Task: estimate the ML-DFT (r2SCAN) result for hexagonal La5Sb3Bi (space group P63/mcm, no. 193).
Answer: predicted energy band gap 0.0 eV

Q: What does ML-DFT (r2SCAN) give for monoclinic Sr10Al5Ir6Rh4 (space group C2/c, no. 15)?
A: The predicted energy band gap is 0.0 eV.

Q: What does ML-r2SCANh give for Sr2Ge(CN2)4 (space group I-42m)?
A: The predicted energy band gap is 4.9 eV.

Task: estimate the ML-r2SCAN+U result for triclinic YVSn2O6 (space group P-1, no. 2).
Answer: predicted energy band gap 1.2 eV

Q: What does ML-r2SCAN+rVV10 give for Ba2CuGa2 (space group R3m)?
A: The predicted energy band gap is 0.0 eV.

Q: What does ML-DFT (r2SCAN) give for rhombohedral AlReO4 (space group R3m, no. 160)?
A: The predicted energy band gap is 0.0 eV.

Task: estimate the ML-DFT (r2SCAN) result for NbMo2Al (space group P4122).
Answer: predicted energy band gap 0.0 eV

Q: What does ML-DFT (r2SCAN) give for tetragonal Sr7Ca14Cu7SiSn2 (space group P4/mmm, no. 123)?
A: The predicted energy band gap is 0.0 eV.